Compound & Space group & Theory & Mass per unit volume [g/cm³] \\
\hline
RbTl$_{2}$Si$_{2}$ & P4/nmm & ML-DFT-r2SCAN & 6.21 \\